Estimated by a model fitted to DFT

Calculations on Si migration by the interstitial mechanism in Al2O3 (R-3c) (corundum, charge +2) with ML-estimated r2SCAN yield an activation energy for migration of 2.6 eV.
With ML-estimated r2SCAN, we obtain for vacancy-mediated Mn_Ga (V_Ga partner) carrying total charge -2 in zinc-blende GaSb a diffusion barrier of 1.62 eV.
Calculations on interstitial Sb atoms [+5] in HfSiO4 (I41/amd) (zircon-type) with estimated HSE06 yield a rate-limiting migration barrier of 1.95 eV.
With ML-predicted r2SCAN, we obtain for Mn interstitial carrying total charge +1 in AlN (wurtzite) a migration barrier of 2.51 eV.
Calculations on interstitial Re carrying total charge +1 in Ga2O3 (C2/m) (β-phase) with ML-predicted HSE06 yield a rate-limiting migration barrier of 1.5 eV.
With surrogate r2SCAN, we obtain for Fe migration by the interstitial mechanism in ZrO2 (P42/nmc) (tetragonal, charge +4) a kinetic barrier to long-range diffusion of 2.32 eV.
Calculations on Si_Zn bound to a nearest-neighbour Zn vacancy with charge -2 in ZnTe (zinc-blende) with ML-r2SCAN yield a migration barrier of 1.64 eV.
Calculations on interstitial vanadium diffusion in zincblende AlAs (No. 216) (charge state 0) with ML-HSE06 yield a migration barrier of 1.62 eV.